| Formula | Space group | Theory | Predicted E_g (with SOC) [eV] |
|---|---|---|---|
| BaTiSiO5 | C2/c | ML-DFT-r2SCAN | 3.10 |